# Properties predicted by machine learning for possibly hypothetical materials (not calculations)

Q: What does ML-r²SCAN give for Rb2CaPu3O12 in R-3m, No. 166?
A: The CB1–CB2 separation within the CBM spin channel is 0.04 eV.

Q: What does ML-r2SCAN+U give for Mg4Fe4PdPt3O16 in P2?
A: The CB1–CB2 separation within the CBM spin channel is 0.03 eV.

Task: estimate the ML-r²SCAN result for HgIrF6 in P312, No. 149.
Answer: CB1–CB2 separation within the CBM spin channel 1.75 eV

Q: What does ML-r2SCAN+rVV10 give for Cs2LiGdCl6 elpasolite?
A: The CB1–CB2 separation within the CBM spin channel is 0.02 eV.

Q: What does ML-r2SCAN+U give for B2CoMnO6 in P21/c, No. 14?
A: The CB1–CB2 separation within the CBM spin channel is 0.01 eV.

Task: estimate the ML-r2SCAN+U+rVV10 result for MnGa2I2Br6 in C2/m, No. 12.
Answer: CB1–CB2 separation within the CBM spin channel 0.35 eV

Task: estimate the ML-r2SCAN+U result for Ca2GeMnO6 in C2/m, No. 12.
Answer: CB1–CB2 separation within the CBM spin channel 0.63 eV

Q: What does ML-r2SCAN+rVV10 give for C16H6AuCuF10N2 in P1?
A: The CB1–CB2 separation within the CBM spin channel is 0.41 eV.